Estimated by a model fitted to DFT

At the ML-estimated hybrid DFT (HSE06) level, a pair made of a Ca-on-Zr substitution and a K-on-Zr substitution in m-zirconium(IV) oxide shows an association energy (positive means attraction) for Ca(Zr)^{×} + K(Zr)^{•} → (Ca(Zr)-K(Zr))^{•} of 1.43 eV.
At the surrogate DFT (r2SCAN) level, Au(i) diffusion in aluminum(III) oxide [C2/m, No. 12] (θ-phase, triply positive) shows a migration barrier of 1.16 eV.
At the ML-hybrid DFT (HSE06) level, a pair made of an Y-on-Zr substitution and a Hf vacancy in hafnium zirconate [Pc, No. 7] (alloy in an ordered configuration) (remark: shallow levels aren't counted) shows an ε(−3/−5) − Ev of 2.17 eV.
According to estimated hybrid DFT (HSE06), vacancy-mediated Mo diffusion on the Si sublattice in carborundum [F-43m, No. 216] (3C, singly positive) has a migration barrier of 5.84 eV.